Surrogate-model predictions

estimated HSE06 run on wurtzite GaN (P63mc), S on N's site next to a vacancy of Ga (remark: shallow levels aren't counted) finished: depth of the +1/0 level below the CBM = 2.19 eV
surrogate HSE06 run on tetragonal GeO2, substitutional Te on the O sublattice beside Si replacing a Ge atom (remark: shallow levels aren't counted) finished: transition level below conduction band (+1/0) = 2.32 eV